Machine-learning estimates for known or invented materials

When ScGa on AlSb(110) is calculated with ML-r²SCAN with HSE06 band edges (remark: this method failed a lab check), the electron Schottky barrier is 0.74 eV.
We ran ML-r²SCAN with HSE06 band edges on a Hf4CuSi4 contact to silicon(001), with Er segregation (remark: this method failed a lab check; 4f levels left out) and found that its electron Schottky barrier is 0.25 eV.
We ran ML-r²SCAN with HSE06 band edges on a RhSn contact to indium phosphide (001) (remark: this method failed a lab check) and found that its electron Schottky barrier is 0.38 eV.
When a Ni3Sb contact to aluminum nitride (0001) is calculated with ML-r²SCAN with HSE06 band edges (remark: this method failed a lab check), the electron Schottky barrier is 2.33 eV.
We ran ML-r²SCAN with HSE06 band edges on V3Pt on BAs(110) (remark: this method failed a lab check) and found that its electron Schottky barrier is 1.36 eV.
We ran ML-r²SCAN with HSE06 band edges on a VPt contact to β-Ga2O3(010) (remark: this method failed a lab check) and found that its electron Schottky barrier is 0.32 eV.
We ran ML-r²SCAN with HSE06 band edges on a dimolybdenum boride contact to α-Ga2O3(0001) (remark: this method failed a lab check) and found that its electron Schottky barrier is 0.58 eV.
We ran ML-r²SCAN with HSE06 band edges on a HfGe contact to In2AsP(001) (remark: this method failed a lab check) and found that its electron Schottky barrier is -0.05 eV.
We ran ML-r²SCAN with HSE06 band edges on a niobium dihydride contact to diamond(111) (remark: this method failed a lab check) and found that its electron Schottky barrier is 4.37 eV.
When an ErPt2 contact to AlGaN2(10-10) is calculated with ML-r²SCAN with HSE06 band edges (remark: this method failed a lab check; 4f levels left out), the electron Schottky barrier is 2.32 eV.
When a diiron phosphide contact to silicon(001) is calculated with ML-r²SCAN with HSE06 band edges (remark: this method failed a lab check), the electron Schottky barrier is 0.49 eV.
We ran ML-r²SCAN with HSE06 band edges on a Sc3RuC4 contact to β-Ga2O3(001) (remark: this method failed a lab check) and found that its electron Schottky barrier is -0.14 eV.